Estimated by a model fitted to DFT

Task: estimate the ML-predicted r2SCAN+rVV10 result for hexagonal GaN(11-20) with a cubic RbI(110) overlayer.
Answer: ideal work of separation (W<sub>sep</sub>) 0.36 J m-2